CeCs2F6 (P-3m1, no. 164) by ML-r2SCAN → electronic permittivity 2.40
Sr6Cr(CN2)2N3 (P21212) by ML-r2SCAN and PBEsol+U → electronic permittivity 5.69
MgZn2W3N6O3 (P2/m) by ML-HSE06 → electronic permittivity 7.01
GeMg2 (Fm-3m, no. 225) by ML-r2SCANh → electronic permittivity 12.4
Co3Nb4O20V5 (I-4m2, no. 119) by ML-r2SCAN → electronic permittivity 6.82
BiNbO6Sr2 (Fm-3m, no. 225) by ML-r2SCAN+U and HSE06 → electronic permittivity 4.84
NiO5Sb2Zn (P-1, no. 2) by ML-HSE06 → electronic permittivity 4.41
In3GaSe4S2 (I41/amd) by ML-r2SCAN and r2SCAN+rVV10 → electronic permittivity 7.35
PtSnSe (I212121) by ML-HSE06 → electronic permittivity 18.9
AsK2Te2 (Pbcn, no. 60) by ML-r2SCAN → electronic permittivity 5.84
LiTlCd2O4 (P212121) by ML-r2SCAN → electronic permittivity by r2SCAN 5.81
KGe3As3 (Pnma) by ML-HSE06 → electronic permittivity 9.6
Nb3O8Rb (C2/c, no. 15) by ML-r2SCAN → electronic permittivity by r2SCAN 4.26
Fe4O3F5 (Cmcm) by ML-r2SCAN+U and HSE06 → electronic permittivity 4.05
Nd2O9Sc4 (P1, no. 1) by ML-r2SCANh → electronic permittivity 4.16
Bi4NiS7 (C2/m, no. 12) by ML-HSE06 → electronic permittivity 10.9
LiO3Tl (Pccn, no. 56) by ML-r2SCANh → electronic permittivity 4.88
Ce3O2SSe3 (R3, no. 146) by ML-r2SCAN+U and HSE06 → electronic permittivity 12.0
LiMg(SO4)F (C2/c) by ML-r2SCAN → electronic permittivity 2.30
Ba3OCl4 (P213) by ML-r2SCAN → electronic permittivity by r2SCAN 3.02
Ca2Cu(OH)6 (P21/c) by ML-HSE06 → electronic permittivity 2.93
Cu2NiO3 (Pmmn) by ML-r2SCAN and HSE06 → electronic permittivity 5.58
B4H2N4O7Si4 (P-1, no. 2) by ML-HSE06, on the structure from r2SCAN → electronic permittivity in HSE06 2.50
Ge8NiO40Sr23 (P2, no. 3) by ML-r2SCAN → electronic permittivity by r2SCAN 3.43